Estimates, from a fitted model

Columns: ML-estimated lattice constant a [Å]; ML-estimated bulk modulus K [GPa]; ML-estimated Debye temperature θ_D [K]; ML-estimated hardness [GPa]
I41/acd Na2WSiO6: 8.7 78 440 5.6
Fm-3c LuMg13: 11.6 39.1 360 1.6
P63mc Nd2CoP2: 4.39 93 320 5.6
P-421m Dy2Si2.5Al0.59O3.5N3.41: 8.2 170 550 14
P63/m Ge3Fe4: 7.5 130 370 5.8
Pm-3m K3Se20In14: 8.6 26.3 160 1.6
Fm-3m Nb0.04Zr0.96C0.87: 5.33 216 680 25
I4/mmm FeGe2NiPr: 4.13 107 320 5.5
P63/mmc GdAlIn: 4.62 67 260 2.6
P-31m Cd(TaO3)2: 5.26 164 380 6.9
R-3m Ba2LiNi2F9: 5.38 63 350 2.7
Fm-3m AlVK2: 6.7 13.5 170 0.8
I41/amd Lu0.67Er0.33VO4: 7.1 140 410 7.1
P63mc K6NiTe4: 10.0 17.0 160 1.0
F-43m Mn2AuIn: 6.05 93 210 2.6
F-43m Al0.8In0.2Sb: 6.4 54 270 3.7